Task: estimate the ML-DFT-r2SCAN result for BaMgGe in P4/nmm.
Answer: modulus of rigidity (G) 24.9 GPa

Q: What does ML-DFT-r2SCAN give for TiIr4Al5 in P4/mmm?
A: The modulus of rigidity (G) is 125 GPa.